Estimated by a model fitted to DFT

According to ML-r2SCAN+rVV10, Sn(100) on top of rutile-structured OsO₂(110) (remark: this method has passed no lab check, and failed one on pairs that react) has a work of separation of 1.8 J/m².

At the ML-r2SCAN+rVV10 level, Tl(0001) on top of rhombohedral trifluoride-structured AlF₃(112̄0) (remark: this method failed a lab check: a work of adhesion's change between two substrates) shows a work of separation of 0.3 J/m².

At the ML-r2SCAN+rVV10 level, a B2 TiRe(111)/cubic InP(111)B junction (remark: this method failed a lab check: work of separation) shows a work of separation of 4.8 J/m².

According to ML-r2SCAN+rVV10, a cubic LuMg(110)/cubic Laves phase NdPt₂(110) junction has a work of separation of 3.4 J/m².

At the ML-r2SCAN+rVV10 level, a tetragonal Cu₂ZnGeSe₄(001)/stannite Ag₂ZnSnS₄(001) junction shows a work of separation of 1.1 J/m².

At the ML-r2SCAN+rVV10 level, Fm-3m La(111) on P63mc Ru7B3(10-10) shows a work of separation of 4 J/m².

At the ML-r2SCAN+rVV10 level, a tetragonal TaMoN(001)/cubic Si(110) junction (remark: this method failed a lab check: work of separation) shows a work of separation of 1.6 J/m².

At the ML-r2SCAN+rVV10 level, an α-Ta(110)/cubic ZrRu(100) junction shows a work of separation of 5.4 J/m².

At the ML-r2SCAN+rVV10 level, P21/c MoO2(100) on Pm-3m ScPt(111) shows a work of separation of 2.2 J/m².

According to ML-r2SCAN+rVV10, a hexagonal Mg(0001)/hexagonal WB₂(0001) junction has a work of separation of 3.5 J/m².

At the ML-r2SCAN+rVV10 level, an orthorhombic RuB₂(110)/WC-type ZrTe(101̄0) junction shows a work of separation of 1 J/m².

According to ML-r2SCAN+rVV10, an α-W(100)/cubic ScSe(100) junction has a work of separation of 2.3 J/m².

According to ML-r2SCAN+rVV10, a cubic Laves phase ScNi₂(110)/cubic V₃Sn(100) junction has a work of separation of 4.1 J/m².

According to ML-r2SCAN+rVV10, Fe(110) on C-ended W2C(110) (ζ-Fe2N structure) (remark: this method has passed no lab check, and failed one on pairs that react) has a work of separation of 3.7 J/m².

At the ML-r2SCAN+rVV10 level, an orthorhombic NiSi(011)/cubic Fe(110) junction shows a work of separation of 3.9 J/m².

At the ML-r2SCAN+rVV10 level, a hexagonal NiSb(101̄1)/cubic La(100) junction shows a work of separation of 3.1 J/m².

At the ML-r2SCAN+rVV10 level, a cubic HoTl(100)/hexagonal AlN(101̄0) junction (remark: this method failed a lab check: work of separation) shows a work of separation of 2.3 J/m².

At the ML-r2SCAN+rVV10 level, a cubic YMg(111)/delafossite PtCoO₂(0001) junction shows a work of separation of 5.8 J/m².

According to ML-r2SCAN+rVV10, a trigonal Sm₂O₂S(0001)/orthorhombic BaTiO₃(100) junction has a work of separation of 1.6 J/m².

At the ML-r2SCAN+rVV10 level, an orthorhombic Cu₂GeTe₃(010)/Chevrel-phase Mo₃Te₄(011̄2) junction shows a work of separation of 0.5 J/m².

According to ML-r2SCAN+rVV10, a fcc Pt(100)/tetragonal SrS₂(001) junction (remark: this method failed a lab check: work of separation) has a work of separation of 2.8 J/m².

According to ML-r2SCAN+rVV10, Rh(111) on top of CrB-structured VB(101) (remark: this method has passed no lab check, and failed one on pairs that react) has a work of separation of 4.8 J/m².

According to ML-r2SCAN+rVV10, a fcc Pt(100)/cubic Laves phase NdPt₂(110) junction has a work of separation of 4.1 J/m².

According to ML-r2SCAN+rVV10, a rhombohedral CdCl₂(0001)/thortveitite-type Lu₂Si₂O₇(110) junction has a work of separation of 0.3 J/m².

According to ML-r2SCAN+rVV10, an orthorhombic VB(111)/hexagonal WC(101̄0) junction has a work of separation of 4.9 J/m².

At the ML-r2SCAN+rVV10 level, Na(110) on top of cubic perovskite-structured KMgF₃(110) (remark: this method failed a lab check: a work of adhesion's change between two substrates) shows a work of separation of 0.4 J/m².

At the ML-r2SCAN+rVV10 level, a hexagonal CdSe(112̄0)/β-Mg₂V₂O₇(001) junction shows a work of separation of 0.4 J/m².

According to ML-r2SCAN+rVV10, an α-Ti₃SiC₂(0001)/hcp Er(0001) junction has a work of separation of 4 J/m².

According to ML-r2SCAN+rVV10, Tl(0001) on top of W5Si3-structured W₅Si₃(101) (remark: this method has passed no lab check, and failed one on pairs that react) has a work of separation of 1.7 J/m².

At the ML-r2SCAN+rVV10 level, a hexagonal TaB₂(0001)/orthorhombic LaScO₃(100) junction (remark: this method failed a lab check: work of separation) shows a work of separation of 2.1 J/m².

According to ML-r2SCAN+rVV10, a monoclinic Pt₃Si(110)/tetragonal MgF₂(101) junction (remark: this method failed a lab check: work of separation) has a work of separation of 0.6 J/m².

At the ML-r2SCAN+rVV10 level, a cubic HfN(100)/cubic TiW(111) [bcc (111)] junction shows a work of separation of 3.6 J/m².